Rough figures, taken from calculations and perturbed at random

{"compound": "ordered Hf₀.₅Zr₀.₅O₂", "space_group": "Pc, no. 7", "system": "aluminum–gallium complex (AlZr–GaHf), modeled as an ordered alloy", "method": "approximate HSE06", "remark": "some electrons of Al_Zr–Ga_Hf(-4) may be the host's own; the host may rearrange around Al_Zr–Ga_Hf(-4); some electrons of Ga_Hf(-3) may be the host's own; the host may rearrange around Ga_Hf(-3)", "E_b (positive = bound) for (Al_Zr-Ga_Hf) (q = -4) formed from Al_Zr (q = -1) + Ga_Hf (q = -3) [eV]": -0.28}
{"compound": "corundum (Al₂O₃)", "system": "hafnium–yttrium complex (HfAl–YAl)", "method": "approximate HSE06", "(+1/0) thermodynamic transition level above the valence band edge [eV]": 7.15}
{"compound": "alpha-quartz SiO2", "space_group": "P3221", "system": "Mg on Si's site next to interstitial H", "method": "approximate HSE06", "remark": "the host may rearrange around Mg_Si–H_i(+1); the host may rearrange around Mg_Si(0)", "E_b (positive = bound) for (Mg_Si-Hᵢ) (q = +1) formed from Mg_Si (q = 0) + Hᵢ (q = +1) [eV]": 1.25}
{"compound": "monoclinic HfO₂", "space_group": "P2₁/c, no. 14", "system": "tin–hydrogen complex (Sn_Hf–Hᵢ)", "method": "approximate HSE06", "E_b (positive = bound) for (Sn_Hf-Hᵢ) (q = -3) formed from Sn_Hf (q = -2) + Hᵢ (q = -1) [eV]": -0.2}
{"compound": "monoclinic ZrO2", "space_group": "P21/c", "system": "Al on Zr's site next to Mg on Zr's site", "method": "approximate HSE06", "remark": "the host may rearrange around Al_Zr–Mg_Zr(+2); the host may rearrange around Al_Zr–Mg_Zr(+1)", "(+2/+1) thermodynamic transition level below the conduction band edge [eV]": 4.53}
{"compound": "zinc-blende GaAs", "space_group": "F-43m", "system": "Ga on As's site next to O on As's site", "method": "approximate HSE06", "E_b (positive = bound) for (Ga_As-O_As) (q = +1) formed from Ga_As (q = 0) + O_As (q = +1) [eV]": 0.73}
{"compound": "SnO", "space_group": "P4/nmm", "system": "N migration by the vacancy mechanism, tetragonal, on O's site, paired with a vacancy of O, charge -1", "method": "approximate HSE06", "remark": "In r2SCAN, at the highest saddle, a mostly filled level lies 0.15 eV above the host's conduction edge, so with that method's gap the defect may not hold this charge there", "(0 0 1) in-plane migration barrier [eV]": 2.02}
{"compound": "wurtzite AlN", "space_group": "P63mc", "system": "Mn on Al's site", "method": "approximate HSE06", "(+2/+1) thermodynamic transition level above the valence band edge [eV]": 1.14}
{"compound": "orthorhombic Si₂N₂O", "system": "interstitial gallium diffusion, +1 charge state", "method": "approximate HSE06", "migration energy (E_m) parallel to [0 0 1] [eV]": 0.6}
{"compound": "orthorhombic YF₃", "system": "interstitial palladium diffusion, +2 charge state, unpaired electrons: 2", "method": "approximate r²SCAN", "remark": "If the spin changes on the way, to 0 unpaired electrons, the barrier in HSE06 could be as low as 1.63 eV", "migration energy (E_m) parallel to [0 1 0] [eV]": 1.72}
{"compound": "zinc-blende ZnS", "space_group": "F-43m", "system": "vacancy of Zn next to interstitial H", "method": "approximate HSE06", "remark": "the host may rearrange around v_Zn–H_i(+1)", "E_b (positive = bound) for (V_Zn-Hᵢ) (q = +1) formed from V_Zn (q = 0) + Hᵢ (q = +1) [eV]": 1.26}
{"compound": "SiGe", "space_group": "F-43m", "system": "C migration by the interstitial mechanism, ordered zinc-blende, charge 0", "method": "approximate r²SCAN", "E_mig for 3D diffusion [eV]": 0.83}
{"compound": "β-Ga₂O₃", "system": "interstitial nitrogen diffusion, +1 charge state, unpaired electrons: 2", "method": "approximate r²SCAN", "remark": "If the spin changes on the way, to 0 unpaired electrons, the barrier in r2SCAN could be as low as 1.16 eV, or lower if opposite spins part; If the spin changes on the way, to 0 unpaired electrons, the barrier in HSE06 could be as low as 1.17 eV, or lower if opposite spins part; In r2SCAN, in the smaller cell, this record's own spin lies at only 1.11 eV at the highest saddle of the path with 0 unpaired electrons", "migration energy (E_m) parallel to [0 1 0] [eV]": 1.6}
{"compound": "diamond (C)", "system": "sulfur–sulfur complex (SC–SC)", "method": "approximate HSE06", "E_b (positive = bound) for (S_C-S_C) (q = -2) formed from S_C (q = -1) + S_C (q = -1) [eV]": 3.08}
{"compound": "GaN", "system": "arsenic–lithium complex (AsN–LiGa)", "method": "approximate HSE06", "remark": "As_N–Li_Ga can rearrange into a lower defect", "E_b (positive = bound) for (As_N-Li_Ga) (q = -1) formed from As_N (q = 0) + Li_Ga (q = -1) [eV]": 1.51}
{"compound": "4H-SiC", "system": "oxygen–phosphorus complex (OC–PC)", "method": "approximate HSE06", "E_b (positive = bound) for (O_C-P_C) (q = +3) formed from O_C (q = +2) + P_C (q = +1) [eV]": -1.06}
{"compound": "2H-WSe2", "space_group": "P63/mmc", "system": "Cl on Se's site next to Mo on W's site", "method": "approximate HSE06", "E_b (positive = bound) for Fermi energy at the valence band edge [eV]": 0.08}
{"compound": "zincblende BAs", "system": "vacancy-assisted diffusion of substitutional aluminum on boron sites, -3 charge state", "method": "approximate HSE06", "remark": "The r2SCAN search in 216 sites also met a path whose top is at only about 3.4 eV", "E_mig for 3D diffusion [eV]": 3.95}
{"compound": "C-type Sc₂O₃", "system": "nitrogen–nitrogen complex (NO–NO)", "method": "approximate HSE06", "E_b (positive = bound) for (N_O-N_O) (q = -2) formed from N_O (q = -1) + N_O (q = -1) [eV]": -0.35}
{"compound": "YOF", "space_group": "R-3m", "system": "As migration by the interstitial mechanism, rhombohedral, charge -1", "method": "approximate HSE06", "remark": "The lowest form's or the saddle's largest moves, in the smaller cell and then in HSE06, add up to over 0.8 Å, so HSE06's value is less sure", "E_mig for 3D diffusion [eV]": 1.3}
{"compound": "HfSiO4", "space_group": "I41/amd", "system": "B on Si's site next to N on O's site", "method": "approximate HSE06", "E_b (positive = bound) for (B_Si-N_O) (q = +3) formed from B_Si (q = -1) + N_O (q = +4) [eV]": 4.46}
{"compound": "ZnO", "system": "aluminum–gallium complex (AlZn–GaZn)", "method": "approximate HSE06", "E_b (positive = bound) for (Al_Zn-Ga_Zn) (q = +2) formed from Al_Zn (q = +1) + Ga_Zn (q = +1) [eV]": -0.67}
{"compound": "molybdenite (MoS₂)", "space_group": "P6₃/mmc, no. 194", "system": "fluorine–titanium complex (FS–TiMo)", "method": "approximate HSE06", "E_b (positive = bound) for (F_S-Ti_Mo) (q = -1) formed from F_S (q = 0) + Ti_Mo (q = -1) [eV]": 2.06}
{"compound": "ZnSe", "space_group": "F-43m", "system": "Ar migration by the interstitial mechanism, zinc-blende, charge 0", "method": "approximate HSE06", "E_mig for 3D diffusion [eV]": 0.81}
{"compound": "c-BN", "system": "beryllium–vacancy complex (BeB–VN)", "method": "approximate HSE06", "remark": "Be_B–v_N(-2) has rearranged away from the named sites", "(-1/-2) thermodynamic transition level above the valence band edge [eV]": 5.36}
{"compound": "α-quartz GeO2", "space_group": "P3121", "system": "Al on Ge's site next to Al on Ge's site", "method": "approximate HSE06", "remark": "the host may rearrange around Al_Ge–Al_Ge(0)", "E_b (positive = bound) for neutral defects [eV]": 1.04}
{"compound": "CuAu-type In₀.₅Ga₀.₅As", "system": "silicon–vacancy complex (SiGa–VAs), modeled as an ordered alloy", "method": "approximate HSE06", "E_b (positive = bound) for (Si_Ga-V_As) (q = +1) formed from Si_Ga (q = +1) + V_As (q = +1) + e⁻ [eV]": -0.37}
{"compound": "beta-Si₃N₄", "space_group": "P6₃/m, no. 176", "system": "vacancy–hydrogen complex (V_N–Hᵢ)", "method": "approximate HSE06", "remark": "the host may rearrange around v_N–H_i(0)", "E_b (positive = bound) for (V_N-Hᵢ) (q = 0) formed from V_N (q = -1) + Hᵢ (q = +1) [eV]": 3.01}
{"compound": "tetragonal SrTiO₃", "system": "interstitial sulfur diffusion, +2 charge state", "method": "approximate r²SCAN", "E_mig for 3D diffusion [eV]": 1.23}
{"compound": "bixbyite In₂O₃", "space_group": "Ia3̄, no. 206", "system": "gallium–fluorine complex (Ga_In–Fᵢ)", "method": "approximate HSE06", "remark": "Ga_In–F_i can rearrange into a lower defect; F_i can rearrange into a lower defect", "E_b (positive = bound) for neutral defects [eV]": -0.03}
{"compound": "bixbyite Y₂O₃", "system": "interstitial germanium diffusion, neutral", "method": "approximate HSE06", "E_mig for 3D diffusion [eV]": 0.99}
{"compound": "Si", "system": "nitrogen–oxygen complex (Nᵢ–Oᵢ)", "method": "approximate HSE06", "E_b (positive = bound) for (Nᵢ-Oᵢ) (q = +1) formed from Nᵢ (q = +1) + Oᵢ (q = 0) [eV]": 1.92}